Estimates only: a machine-learned model predicted what each named method would give, and no value below is a calculation or measurement. Some random noise has been added.

The ML-r2SCAN prediction for the segregation energy per dopant atom of the VCoSi/Si(111) heterointerface hosting an extra Mo atom between lattice sites (remark: an idealized interface) is -2.27 eV.
In ML-r2SCAN, the segregation energy (minimum dopant energy over interface sites minus its energy within the semiconductor) associated with the Ta_i defect at the interface of Si3Ge(001) with an overlayer of amorphous Ta0.8B0.2O2.3 (remark: an idealized interface; a learned potential made the glass) is -0.1 eV.
The ML-r2SCAN data give the dopant segregation energy (best interface site relative to the semiconductor interior, negative if the interface is preferred) for the P-on-Ge substitution at an interface site in the Cr/Ge(111) stack (remark: an idealized interface) as -2.0 eV.
For the O_i defect at an interface site in the Nb (bcc)/Ge(111) stack (remark: an idealized interface), ML-r2SCAN gives the dopant segregation energy as about -1.53 eV.
